Provenance: each value below was estimated by a machine-learned model emulating the named method, and none was calculated or measured. Some random noise has been added.

Estimated association energy (energy released on pairing, with all species neutral) for the first-neighbour pair formed by La on the Ce sublattice and the Fe interstitial in fluorite CeO2 (surrogate HSE06): about 0.8 eV.
With exchange and correlation described by surrogate HSE06, the association energy (energy released on pairing, with all species neutral) for an extra Pd atom between lattice sites immediately neighbouring a single Bi atom replacing C in SiC (F-43m) is about 0.5 eV.
The surrogate HSE06 result for the binding energy of Br substituting for As with Se on the As sublattice as its nearest neighbour in GaAs (remark: all defects neutral) is about -0.1 eV.
Going by surrogate HSE06, the neutral binding energy (referenced to the two isolated neutral defects, positive if pairing is favoured) for an extra W atom on the monolayer immediately neighbouring one O atom adsorbed on the sheet in monolayer MoSe2 should be 2.41 eV.
The short answer is that the surrogate HSE06 association energy (energy released on pairing, with all species neutral) for Ti at a site normally held by Mo as a nearest neighbour of a vacancy left by a missing Mo atom in monolayer MoS2 is 0.72 eV.
Within the surrogate HSE06 approximation, the pair dissociation energy (energy needed to split the neutral pair into isolated neutral defects) for the 1NN complex of a single Cd atom replacing Ga with substitutional Au on the Ga site in Ga2O3 takes the value 0.71 eV.
For the Hf_i defect directly beside a single Bi atom replacing Al in θ-Al2O3, the defect-pair binding energy (all species neutral, positive for attraction) expected from surrogate HSE06 is 1.3 eV.
This section concerns the Nb-on-Sn substitution and an interstitial Hf atom on neighbouring sites in SnO (remark: all defects neutral), whose defect-pair binding energy in surrogate HSE06 is -0.3 eV.
Evaluating the pairing energy (isolated neutral defects minus neutral pair, positive if bound) for the 1NN complex of the Bi_O substitutional defect with As substituting for Mg in MgO with surrogate HSE06 gives 5.52 eV.
Surrogate HSE06 predicts the pair binding strength (energy by which the neutral pair lies below its separate neutral constituents) for monolayer MoTe2 in which the Te monovacancy has captured a single Al adatom to be 2.1 eV.
Q: What is the surrogate HSE06 neutral-pair binding energy for substitutional Ti on the W site and one Ta atom in place of a host W atom in adjacent positions in the monolayer WS2 lattice? A: about 0.93 eV.
When W at an interstitial site with one Sr atom in place of a host Hf atom as its nearest neighbour in polar orthorhombic HfO2 is treated with surrogate HSE06, the pair binding energy (neutral charge states, negative if unbound) is 5.7 eV.
In surrogate HSE06, the complex binding energy (sum of the two neutral formation energies minus that of the neutral pair) associated with the nearest-neighbour configuration of an extra Zn atom between lattice sites and the Mn interstitial in rhombohedral LaAlO3 is 1.7 eV.
Q: What is the surrogate HSE06 binding energy for the Si-on-Zn substitution and the Li_i defect side by side in ZnTe (F-43m) (remark: all defects neutral)? A: 1.0 eV.
What does surrogate HSE06 give for the binding energy (drop in energy from two distant neutral defects to one neutral pair) of a complex of F substituting for O and the B_In substitutional defect at nearest-neighbour separation in In2O3? 1.0 eV.
The defect binding energy (pair and separate parts all uncharged, positive means bound) obtained with surrogate HSE06 for the nearest-neighbour configuration of the Fe_i defect and the F interstitial in 3C-SiC is about 2.7 eV.
[surrogate HSE06] The binding energy (separated minus paired, all defects neutral) for La substituting for In and Co occupying one In site in adjacent positions in the In2O3 lattice is about 0.1 eV.
The surrogate HSE06 data give the defect binding energy (pair and separate parts all uncharged, positive means bound) for P occupying one Ti site with a single C interstitial as its nearest neighbour in anatase TiO2 as 3.49 eV.
